Estimated by a model fitted to DFT

Calculations on the complex formed by a P dopant on a C site and a C vacancy (P_{C}–V_{C}) in 4H-SiC with surrogate HSE (remark: shallow levels aren't counted) yield a (+1/+3) thermodynamic transition level above the valence band edge of 1.09 eV.

With surrogate HSE, we obtain for the complex formed by a P dopant on an O site and a Sr dopant on a Hf site (P_{O}–Sr_{Hf}) in monoclinic HfO2 (remark: shallow levels aren't counted) a (−3/−1) thermodynamic transition level above the valence band edge of 3.24 eV.

Calculations on P on Si's site next to interstitial N in α-quartz SiO2 [P3221] with surrogate HSE (remark: shallow levels aren't counted) yield a (−2/0) thermodynamic transition level above the valence band edge of 6.94 eV.

With estimated HSE, we obtain for the complex formed by an Ag dopant on a W site and a Re dopant on a W site (Ag_{W}–Re_{W}) in 2H-WSe2 (remark: shallow levels aren't counted) a (0/+1) thermodynamic transition level above the valence band edge of 0.12 eV.

With ML-predicted HSE, we obtain for the complex formed by a Ta dopant on a Ge site and Ni in an interstitial position (Ta_{Ge}–Ni_{i}) in hexagonal GeO2 (remark: shallow levels aren't counted) a (0/+1) thermodynamic transition level above the valence band edge of 4.88 eV.

With ML-estimated HSE, we obtain for the complex formed by an Ag dopant on an Y site and a Ta dopant on an Y site (Ag_{Y}–Ta_{Y}) in cubic Y2O3 [#206] (remark: shallow levels aren't counted) a (0/+1) thermodynamic transition level above the valence band edge of 1.35 eV.

Calculations on the complex formed by an O dopant on a N site and a Re dopant on a Ga site (O_{N}–Re_{Ga}) in wurtzite GaN with ML-estimated HSE (remark: shallow levels aren't counted) yield a (+3/+4) thermodynamic transition level above the valence band edge of 0.12 eV.

Calculations on the complex formed by an As dopant on an In site and Zn on the Ga site (As_{In}–Zn_{Ga}) in InGaZnO4 [#10] (long-range-ordered alloy) with ML-estimated HSE (remark: shallow levels aren't counted) yield a (−1/+1) thermodynamic transition level above the valence band edge of 2.8 eV.

With ML-predicted HSE, we obtain for the complex formed by a Re dopant on a Hf site and a Sb dopant on a Si site (Re_{Hf}–Sb_{Si}) in zircon-type HfSiO4 (remark: shallow levels aren't counted) a (−4/−3) thermodynamic transition level above the valence band edge of 6.81 eV.

With ML-HSE, we obtain for the complex formed by a Zn dopant on a Ga site and K in an interstitial position (Zn_{Ga}–K_{i}) in beta-Ga2O3 (remark: shallow levels aren't counted) a (+1/+2) thermodynamic transition level above the valence band edge of 0.38 eV.

Calculations on K on Sn's site next to Lu on Sn's site in α-SnO [P4/nmm] with surrogate HSE (remark: shallow levels aren't counted) yield a (−1/0) thermodynamic transition level above the valence band edge of 0.19 eV.

Calculations on the complex formed by a Hf dopant on a B site and a Mg dopant on a B site (Hf_{B}–Mg_{B}) in hexagonal BN with ML-estimated HSE (remark: shallow levels aren't counted) yield a (−1/0) thermodynamic transition level above the valence band edge of 4.73 eV.

With surrogate HSE, we obtain for the complex formed by a Ca dopant on a Si site and a Se dopant on a N site (Ca_{Si}–Se_{N}) in β-Si3N4 (remark: shallow levels aren't counted) a (0/+1) thermodynamic transition level above the valence band edge of 1.07 eV.

Calculations on the complex formed by a N dopant on an O site and C in an interstitial position (N_{O}–C_{i}) in A-La2O3 with ML-HSE (remark: shallow levels aren't counted) yield a (−3/−1) thermodynamic transition level above the valence band edge of 4.12 eV.

With ML-predicted HSE, we obtain for the complex formed by a Ca dopant on a Hf site and a Sr dopant on a Zr site (Ca_{Hf}–Sr_{Zr}) in ordered Hf0.5Zr0.5O2 [#7] (long-range-ordered alloy) (remark: shallow levels aren't counted) a (−4/−2) thermodynamic transition level above the valence band edge of 1.76 eV.

With estimated HSE, we obtain for Ca on Si's site next to interstitial F in diamond cubic Si [Fd-3m] (remark: shallow levels aren't counted) a (−1/0) thermodynamic transition level above the valence band edge of 0.67 eV.